Fe8Ni(11-20) slab (space group No. 148) | ML-DFT-PBEsol | specific surface energy: 2.93 J m-2
Ba3Zr9NiC6N9 (space group No. 176) | ML-DFT (r2SCAN) | estimated band gap: 0.00 eV
(B,Yb)O_x-inserted amorphous SiO2/HfO2 at a cation dose of 10.9×10¹⁴ cm⁻² (50% B, 50% Yb) | ML-DFT (r2SCAN) (remark: a learned potential made the glass; this method failed a lab check; the HfO2 is largely crystalline) | threshold-voltage change (ΔV_TH): -0.196 V
Si15C12Sb4 (space group No. 80), neutral vacancy on the antimony sublattice, Sb-rich growth conditions | ML-DFT (r2SCAN) | E_f: 2.14 eV
two-layer Ca2CoO2Br2 slab | ML-r²SCAN+rVV10 (remark: this method failed a lab check) | W_sep: 0.297 J m-2
amorphous Ti74Al14Bi12 oxide | ML-r²SCAN+rVV10 (remark: a learned potential made the glass) | density (d): 4.60 g cm⁻³
Li2GaF5 (space group No. 15), neutral vacancy on the lithium sublattice, Li-rich growth conditions | ML-r²SCAN+U | E_f: 7.85 eV
K2Ge4O7(01-11) slab (space group No. 164), from the bulk band edges | ML-DFT (r2SCAN) | ionisation energy: 5.19 eV